| compound | symmetry | case | method | remark | result |
|---|---|---|---|---|---|
| In2CrMoO6 | R3 | - | ML-HSE06 | - | estimated energy gap 1.83 eV |
| 38.9Y<sub>2</sub>O<sub>3</sub>–38.9ZrO<sub>2</sub>–12.5TeO<sub>2</sub>–9.7TiO<sub>2</sub> glass (mol%) | - | - | ML-r2SCAN+rVV10 | a learned potential made the glass | volumetric mass density 5.26 g/cm3 |
| 70.6WO<sub>3</sub>–17.6B<sub>2</sub>O<sub>3</sub>–11.8SrO glass (mol%) | - | - | ML-r2SCAN | a learned potential made the glass | low-frequency dielectric constant 8.6 |
| BeMgTe<sub>2</sub> | P-4m2 | - | ML-r2SCAN | - | electron effective mass 0.38 m₀ |
| bilayer of Li<sub>2</sub>MoSe<sub>4</sub> | - | - | ML-r2SCAN+rVV10 | this method failed a lab check | reversible work of separation per unit interface area 0.226 J m⁻² |
| HfBa<sub>3</sub>O<sub>5</sub> | I4/mcm | neutral point defect Va<sub>Ba</sub>, Ba-rich conditions | ML-r2SCAN | - | formation energy 6.61 eV |
| cobalt(0001) in contact with M′-fergusonite-structured yttrium tantalate (−111) | - | - | ML-r2SCAN+rVV10 | this method failed a lab check | interfacial cleavage energy 1.13 J m⁻² |
| Rh<sub>3</sub>Sc<sub>2</sub>O<sub>8</sub> | C2/m | - | ML-r2SCAN | - | estimated energy gap 0.00 eV |
| Ba<sub>2</sub>SiF<sub>8</sub> | C2/m | - | ML-r2SCAN | - | electron effective mass 0.58 m₀ |
| KTl7U2O10 | P-3 | at 300 K | ML-r2SCAN | - | isotope-pure lattice thermal conductivity (LTC) 0.90 W/m-K |
| AuP<sub>2</sub> | Pna2<sub>1</sub> | point defect Va<sub>Au</sub> | ML-r2SCAN with HSE06 band edges | further charges may be stable | E(0/-1) - E<sub>VBM</sub> 0.01 eV |
| GaLaO<sub>3</sub> | Pmc2<sub>1</sub> | - | ML-r2SCAN | - | r2SCAN high-frequency relative permittivity 4.47 |
| CeVO4F | C2/m | - | ML-r2SCAN+U | without LO-TO splitting | highest optical phonon frequency at Γ 935 cm⁻¹ |
| LaCrSbO6 | Cc | (010) surface, from the bulk band edges | ML-HSE06 | - | valence band maximum below the vacuum level 7.15 eV |
| strontium hafnate/SrZr<sub>0.5</sub>Sn<sub>0.5</sub>O<sub>3</sub> heterostructure (substrate: LaScO<sub>3</sub>(001)) | - | - | an ML model of a dielectric-dependent hybrid with spin–orbit coupling | this method failed a lab check | conduction band offset ΔE<sub>c</sub> (positive if lower in SrHfO<sub>3</sub>) 0.20 eV |
| Ca<sub>13</sub>Mg<sub>13</sub>Ge<sub>3</sub>Bi<sub>8</sub>As<sub>8</sub> | P2<sub>1</sub>2<sub>1</sub>2<sub>1</sub> | - | ML-r2SCAN | - | compression modulus 44.8 GPa |
| Mg<sub>2</sub>Cu | Fddd | - | ML-r2SCAN | - | compression modulus 64 GPa |
| In<sub>4</sub>CdIr | P4/mcc | (100) slab | ML-r2SCAN | - | work function φ 4.09 eV |
| hexagonal gallium nitride (10-10) grown on copper gallium sulfide (101) | - | - | ML-r2SCAN+rVV10 with HSE06 band edges | - | valence band offset ΔE<sub>v</sub> (positive if lower in CuGaS<sub>2</sub>) -1.01 eV |
| Si<sub>0.9</sub>B<sub>0.1</sub>O<sub>1.752</sub>N<sub>0.132</sub> glass | - | - | ML-r2SCAN+rVV10 | a learned potential made the glass | Young's modulus 71 GPa |
| MgRbKF<sub>4</sub> | I4mm | - | ML-r2SCAN | - | electron effective mass 0.55 m₀ |
| Bi<sub>3</sub>SbSe<sub>6</sub> | P2<sub>1</sub>/m | - | ML-r2SCAN+rVV10 | without LO-TO splitting | highest optical phonon frequency at Γ 200 cm⁻¹ |
| In<sub>2</sub>MnZnF<sub>6</sub> | Fm-3m | (211) slab, from the bulk band edges | ML-r2SCAN+U | - | valence band maximum below the vacuum level 5.64 eV |
| MgLi<sub>6</sub>Te<sub>4</sub> | Cmcm | - | ML-r2SCAN | - | r2SCAN high-frequency relative permittivity 4.75 |